# ML estimates for known or invented materials (not calculations)

ML-r2SCAN, quasi-harmonic to first order gives CsBaO$_3$ (space group Pm$\bar{3}$m, #221) an α$_V$/3 at 300 K (r2SCAN) of 24.2 ppm/K.
ML-HSE06 gives RbTi$_2$(PO$_4$)$_3$ (space group P2$_1$3, #198) an electronic dielectric constant of 3.19.
ML-r²SCAN predicts that F in Al at 550 K has a free energy of grain boundary segregation of -0.76 eV.
ML-DD-RSH-CAM predicts that Mg on the Ga site in GaAl$_3$N$_4$ (space group Pm, #6) (remark: further charges may be stable) has a charge-state transition level (0/1−) referenced to the VBM of 1.24 eV.
ML-r²SCAN predicts that the (111) surface of VMo (space group Cmmm) has a r²SCAN adsorption energy of H of -1.00 eV.
ML-r²SCAN predicts that the Mn$_3$Pb$_7$ (211) surface (space group Im$\bar{3}$m, #229) has a DFT-r2SCAN CO adsorption energy of -1.14 eV.
ML-r2SCAN+rVV10 gives amorphous Ta50Sn28W22 oxide (remark: a learned potential made the glass) a ρ of 6.80 g/cm^3.
ML-r2SCANh predicts that Ca$_2$CoSi$_2$O$_8$ (space group Fddd, #70) has an E$_f$ of -2.72 eV/atom.
ML-r²SCAN gives the Sc$_5$Pt$_2$Sb (110) surface (space group I4/mcm, #140) an electron work function of 3.39 eV.
ML-r2SCAN+rVV10 with HSE06 band edges predicts that a film of cubic LuS(100) on tetragonal Sr$_2$ZnN$_2$(110) (remark: this method failed a lab check) has a Schottky barrier height for electrons of 0.00 eV.
ML-r2SCAN+rVV10 predicts that AsSnSe (space group P3m1, #156) has an E$_f$ of -0.16 eV/atom.
ML-r²SCAN gives Si$_{0.58}$Al$_{0.42}$O$_{0.9}$N$_{0.6}$ glass (remark: a learned potential made the glass) an estimated electronic gap counting tail states of 3.49 eV.
ML-r²SCAN predicts that Si$_{0.88}$Y$_{0.12}$O$_{1.23}$N$_{0.48}$ glass (remark: a learned potential made the glass) has a static relative permittivity ε$_r$ of 6.65.
ML-r2SCAN with hybrid band edges gives the single-layer WSe$_2$/amorphous B$_{0.6}$Al$_{0.4}$O$_{1.5}$ interface (remark: a learned potential made the glass; this method failed a lab check) a CBM of the insulator relative to the semiconductor of 2.14 eV.
ML-r²SCAN gives crystalline AuMo on an amorphous HfO$_2$ substrate, interfacial oxygen 4.5 nm⁻² (remark: a learned potential made the glass) an unrelaxed W$_{sep}$ of 2.58 J/m2.
ML-r2SCAN on a learned potential's paths predicts that Mg hopping between interstitial positions in anti-cotunnite Mg$_2$Sn (path: the easiest) has an activation barrier for hopping of 0.17 eV.
ML-r²SCAN predicts that the HgZn$_7$(O$_2$)$_8$ (0001) surface (space group R$\bar{3}$, #148) has a VBM depth below vacuum of 5.63 eV.
ML-r2SCAN with HSE06 band edges predicts that the F self-interstitial in GeF$_4$ (space group Fdd2, #43) (remark: further charges may be stable) has a charge-state transition level (1+/0) referenced to the VBM of 1.61 eV.
ML-r²SCAN gives Al$_{0.64}$Y$_{0.36}$O$_{0.75}$N$_{0.5}$ glass (remark: a learned potential made the glass) a static relative permittivity ε$_r$ of 13.7.
ML-r²SCAN predicts that TbCeGa$_2$Pd$_2$ (space group I4mm, #107) has a K$_0$ of 88 GPa.
ML-r²SCAN predicts that the LiTi$_2$Rh$_3$ (02$\bar{2}$1) surface (space group P$\bar{3}$m1, #164) has an electron work function of 3.71 eV.
ML-r²SCAN predicts that the Cu$_8$Ga (001) surface (space group I4/mmm, #139) has an electron work function of 4.40 eV.
ML-r²SCAN gives largely disordered CoTi on amorphous ZrO2 (remark: a learned potential made the glass; this method failed a lab check) a WF_eff of 3.74 eV.
ML-r²SCAN gives Ca4Al6O12Se (space group I-43m) an electron effective mass m* of 0.43 m_e.
ML-r2SCAN+rVV10 predicts that C$_3$H$_6$ON$_2$ (space group I4$_1$/a, #88) has a shear modulus G of 7.7 GPa.
ML-HSE06 predicts that a P-on-Sn antisite defect in Sn$_3$P$_4$ (space group P6$_3$/m, #176) (remark: further charges may be stable) has a charge-state transition level (0/1−) referenced to the VBM of 1.24 eV.
ML-HSE06 gives the La$_3$InO$_6$ (21$\bar{3}$4) surface (space group R$\bar{3}$, #148) (from the bulk band edges) a VBM depth below vacuum of 5.45 eV.
ML-r²SCAN predicts that Rh$_4$Zr$_2$SnSi (space group P4/mmm, #123) has an E$_f$ of -0.85 eV/atom.
ML-r²SCAN gives BaLaY2In2 (space group P-3m1) an E$_f$ of -0.46 eV/atom.
ML-r2SCAN+rVV10 predicts that a neutral Se vacancy in Sc$_3$CrSn$_3$Se$_6$S$_3$ (space group I4mm, #107) (Se-rich) has an E$_f$ of 2.10 eV.
ML-r2SCAN+rVV10 with HSE06 band edges gives an orthorhombic LaGaO$_3$(001)/cubic BaS(100) junction a VBM of the film relative to the substrate of -1.60 eV.
ML-r²SCAN predicts that Ti$_4$GaSi (space group P4/mcc, #124) has an estimated band-gap energy of 0.00 eV.